Approximate values from a learned model for materials that may not exist (not first-principles results):

ML-DFT (r2SCAN) run on Mg2GaSn3 (space group P4/mmm) finished: total magnetic moment per atom = 0.000 μB per atom
ML-DFT (r2SCAN) run on La2Ge3IrGa4 (space group P-4m2) finished: Fermi-level density of states = 0.386 per eV per atom
ML-r²SCAN+U shifted to the HSE06 gap run on SrFeReO6 (space group C2) finished: predicted onset energy in excess of the band gap Eg = 0.115 eV
ML-DFT (r2SCAN) run on AuCd3 (space group P63cm) finished: lowest-energy plasmon = 9.2 eV
ML-r²SCAN+rVV10 run on Pd(111)/TaSi2(11−21) (C40 type) interface (remark: this method failed a lab check) finished: min(W_sep, 2γ_metal) = 3.75 J m-2
ML-r²SCAN + SOC run on BaCoHfZrO6 (space group F-43m) finished: spin splitting ΔCB = 0.0 meV
ML-DFT (r2SCAN) run on Ca2Pd2Al (space group Cm) finished: interband ε2 at 1 eV = 38.3
ML-r²SCAN+U run on Ac2LaGdTm2Cr2O13 (space group P4bm), at T = 300 K finished: phonon frequency at which cumulative κ_lat reaches 90% of the total = 228 cm-1